| compound | method | remark | ΔE_c (second layer relative to the first layer) [eV] |
|---|---|---|---|
| interface of GaSb with InxAl1−xAs (x = 0.75) grown on AlSb(110) | ML-HSE06 + spin-orbit coupling | this method failed a lab check | -0.69 |
| interface of InxAl1−xP (x = 0.375) with Al0.5Ga0.5P0.625Sb0.375 grown on AlAs0.8125P0.1875(001) | ML-HSE06 + spin-orbit coupling | this method failed a lab check | 0.14 |